A fitted model's guesses (not simulated directly).

1. PtGe2Te2N2 [C2/m, monoclinic], 300 K: ML-r2SCAN+rVV10 c-axis phonon thermal conductivity kph 2.89 W/m-K
2. AlBr3 [C2/m], at 300 K: ML-r2SCAN+rVV10 c-axis phonon thermal conductivity kph 0.94 W/m-K
3. Nd2MgSnO6 [P2_1/c, monoclinic], 300 K: ML-r2SCAN c-axis phonon thermal conductivity kph 5.5 W/m-K
4. Y3Sb6S4ClO9 [C2/c, monoclinic], 300 K: ML-r2SCAN c-axis phonon thermal conductivity kph 0.93 W/m-K
5. LaTmO3 [P2_1/m, monoclinic], 300 K: ML-r2SCAN c-axis phonon thermal conductivity kph 5.6 W/m-K
6. MgGaWO4 [Imma, orthorhombic], 300 K: ML-r2SCAN+U c-axis phonon thermal conductivity kph 27.4 W/m-K
7. CuGa2(SbO4)2(OH)2 [P-1], at 300 K: ML-r2SCAN+U c-axis phonon thermal conductivity kph 5.5 W/m-K
8. La3Ga3Al2SnO14 [P321], at 300 K: ML-r2SCAN c-axis phonon thermal conductivity kph 1.67 W/m-K
9. Cd3Ga3SbSe7S [Pm, monoclinic], 300 K: ML-r2SCAN c-axis phonon thermal conductivity kph 1.23 W/m-K
10. Al(CN2)F [P2_1/m, monoclinic], 300 K: ML-r2SCAN c-axis phonon thermal conductivity kph 14.8 W/m-K
11. NiCoPdO4 [Imma, orthorhombic], 300 K: ML-r2SCAN+U c-axis phonon thermal conductivity kph 22.6 W/m-K
12. MnHf2O6 [P42/mnm], at 300 K: ML-r2SCAN+U c-axis phonon thermal conductivity kph 13.9 W/m-K
13. TiGaO4 [P2_1/c, monoclinic], 300 K: ML-r2SCAN+U c-axis phonon thermal conductivity kph 5.6 W/m-K
14. La2SiO4(CN2) [P-1, triclinic], 300 K: ML-r2SCAN c-axis phonon thermal conductivity kph 1.71 W/m-K
15. BeZnB2PtO6 [Pnnm, orthorhombic], 300 K: ML-r2SCAN c-axis phonon thermal conductivity kph 10.3 W/m-K
16. SmCrO3 [Pnma], at 300 K: ML-r2SCAN c-axis phonon thermal conductivity kph 9.6 W/m-K
17. Al2CS [R-3m, rhombohedral], 300 K: ML-r2SCAN c-axis phonon thermal conductivity kph 5.5 W/m-K
18. BeSb [Pbca], at 300 K: ML-r2SCAN+rVV10 c-axis phonon thermal conductivity kph 18.7 W/m-K
19. Ba2BP2F [Pnma, orthorhombic], 300 K: ML-r2SCAN c-axis phonon thermal conductivity kph 1.66 W/m-K
20. Cu2Ge3O8 [C2/m, monoclinic], 300 K: ML-r2SCAN c-axis phonon thermal conductivity kph 13.6 W/m-K
21. Na2Sr7O8 [P-3m1], at 300 K: ML-r2SCAN+rVV10 c-axis phonon thermal conductivity kph 2.86 W/m-K
22. Mg8In7Fe8RhO32 [P-1], at 300 K: ML-r2SCAN+U c-axis phonon thermal conductivity kph 10.5 W/m-K
23. Tl6Fe9O12F8 [Pbcm, orthorhombic], 300 K: ML-r2SCAN+U c-axis phonon thermal conductivity kph 1.19 W/m-K
24. gallium(III) sulfide [R-3c, rhombohedral], 300 K: ML-r2SCAN c-axis phonon thermal conductivity kph 3.05 W/m-K
25. Ca4Ta2O9 [P6_3/m, hexagonal], 300 K: ML-r2SCAN c-axis phonon thermal conductivity kph 2.95 W/m-K
26. CrTiSbO6 [P42nm], at 300 K: ML-r2SCAN+U c-axis phonon thermal conductivity kph 24.3 W/m-K
27. BaNiPdO4 [Imma, orthorhombic], 300 K: ML-r2SCAN+U c-axis phonon thermal conductivity kph 6.3 W/m-K
28. BPSe3S [C2/m, monoclinic], 300 K: ML-r2SCAN+rVV10 c-axis phonon thermal conductivity kph 1.25 W/m-K
29. Mn2V3Cu2SiTe3O8 [C2/c], at 300 K: ML-r2SCAN+U c-axis phonon thermal conductivity kph 1.64 W/m-K
30. Sr2LaAlSe5 [Cmc2_1, orthorhombic], 300 K: ML-r2SCAN+rVV10 c-axis phonon thermal conductivity kph 0.86 W/m-K
31. CdB2C2 [Pnnm, orthorhombic], 300 K: ML-r2SCAN c-axis phonon thermal conductivity kph 21.6 W/m-K
32. Ba3HfSe5 [C2/c, monoclinic], 300 K: ML-r2SCAN c-axis phonon thermal conductivity kph 0.85 W/m-K